ScTiGe (space group I4/mmm), neutral Sc vacancy, Sc-rich by ML-r2SCAN -> defect formation enthalpy ΔHf 3.12 eV
Sc5O5N (space group C2/m), neutral scandium monovacancy (V_{Sc}), Sc-rich by ML-r2SCAN -> defect formation enthalpy ΔHf 2.10 eV
HfY5N4 (space group C2/m), neutral nitrogen monovacancy (V_{N}), N-rich by ML-r2SCAN -> defect formation enthalpy ΔHf 4.37 eV
Ga5SiPb2 (space group I4/mcm), neutral lead monovacancy (V_{Pb}), Pb-rich by ML-r2SCAN -> defect formation enthalpy ΔHf 0.34 eV
Pb2Rb2Se3 (space group C2/m), neutral selenium monovacancy (V_{Se}), Se-rich by ML-r2SCAN+rVV10 -> defect formation enthalpy ΔHf 2.44 eV
CdK4O3 (space group Imm2), neutral cadmium monovacancy (V_{Cd}), Cd-rich by ML-r2SCAN -> defect formation enthalpy ΔHf 3.21 eV
FeNaKRbF6 (space group F-43m), neutral iron monovacancy (V_{Fe}), Fe-rich by ML-r2SCAN+U -> defect formation enthalpy ΔHf 11.14 eV
K2Ca2S3O12 (space group P4/nmm), neutral sulfur monovacancy (V_{S}), S-rich by ML-r2SCAN -> defect formation enthalpy ΔHf 8.84 eV
Al4O11P2 (space group P-1), neutral oxygen monovacancy (V_{O}), O-rich by ML-r2SCAN -> defect formation enthalpy ΔHf 4.61 eV
Ag2P2O7 (space group C2/c), neutral oxygen monovacancy (V_{O}), O-rich by ML-r2SCAN+U -> defect formation enthalpy ΔHf 1.71 eV
In3Rh4Ti (space group I4/mmm), neutral indium monovacancy (V_{In}), In-rich by ML-r2SCAN -> defect formation enthalpy ΔHf 1.47 eV
Cr7Y2 (space group R-3m), neutral yttrium monovacancy (V_{Y}), Y-rich by ML-r2SCAN -> defect formation enthalpy ΔHf 2.71 eV
HfZrMn2Rh4 (space group R3m), neutral Hf vacancy, Hf-rich by ML-r2SCAN -> defect formation enthalpy ΔHf 3.48 eV
ZnCdCu4Ge2S8 (space group P21/m), neutral Cu vacancy, Cu-rich by ML-r2SCAN -> defect formation enthalpy ΔHf 0.41 eV
Mg2Ti (space group P63/mmc), neutral magnesium monovacancy (V_{Mg}), Mg-rich by ML-r2SCAN -> defect formation enthalpy ΔHf 1.17 eV
Rb2Mg2Ti2Ga4Au3 (space group P4/nbm), neutral Mg vacancy, Mg-rich by ML-r2SCAN -> defect formation enthalpy ΔHf 1.49 eV
Zr4GaC3 (space group P63/mmc), neutral carbon monovacancy (V_{C}), C-rich by ML-r2SCAN -> defect formation enthalpy ΔHf 2.30 eV
AlPdO2 (space group R-3m), neutral oxygen monovacancy (V_{O}), O-rich by ML-r2SCAN+U -> defect formation enthalpy ΔHf 5.24 eV
Ga6GeAs4TeSe4 (space group P1), neutral selenium monovacancy (V_{Se}), Se-rich by ML-r2SCAN -> defect formation enthalpy ΔHf 2.16 eV
LiSbS2 (space group P-3m1), neutral antimony monovacancy (V_{Sb}), Sb-rich by ML-r2SCAN+rVV10 -> defect formation enthalpy ΔHf 1.61 eV
SnCa2O4 (space group Pnma), neutral tin monovacancy (V_{Sn}), Sn-rich by ML-r2SCAN -> defect formation enthalpy ΔHf 8.99 eV
Ce2AlMo6N9 (space group P3), neutral N vacancy, N-rich by ML-r2SCAN -> defect formation enthalpy ΔHf 1.62 eV
AuInZr2 (space group P63/mmc), neutral gold monovacancy (V_{Au}), Au-rich by ML-r2SCAN -> defect formation enthalpy ΔHf 2.38 eV
InRh3Er (space group Pm-3), neutral erbium monovacancy (V_{Er}), Er-rich by ML-r2SCAN -> defect formation enthalpy ΔHf 5.12 eV
Nb29AsN50 (space group Cm), neutral N vacancy, N-rich by ML-r2SCAN -> defect formation enthalpy ΔHf -0.27 eV
CaPd3Ru4O12 (space group Im-3), neutral Pd vacancy, Pd-rich by ML-r2SCAN -> defect formation enthalpy ΔHf 1.15 eV
In2ZnGeN4 (space group I-42m), neutral zinc monovacancy (V_{Zn}), Zn-rich by ML-r2SCAN -> defect formation enthalpy ΔHf 5.08 eV
Au3La8Si12 (space group Amm2), neutral lanthanum monovacancy (V_{La}), La-rich by ML-r2SCAN -> defect formation enthalpy ΔHf 4.11 eV
PtPbS3 (space group P-3), neutral sulfur monovacancy (V_{S}), S-rich by ML-r2SCAN -> defect formation enthalpy ΔHf 1.54 eV
Ta6CMg2 (space group P-31m), neutral magnesium monovacancy (V_{Mg}), Mg-rich by ML-r2SCAN -> defect formation enthalpy ΔHf 1.98 eV
VFeLaCaO6 (space group Pc), neutral calcium monovacancy (v_{Ca}), Ca-rich by ML-r2SCAN+U -> defect formation enthalpy ΔHf 6.23 eV
BeHg2MgTe4 (space group I-42m), neutral magnesium monovacancy (V_{Mg}), Mg-rich by ML-r2SCAN+rVV10 -> defect formation enthalpy ΔHf 3.25 eV